SrMn3(Nb2O7)2 (P21/c), (100) slab, from the bulk band edges / ML-r2SCAN+U / ionization energy: 4.76 eV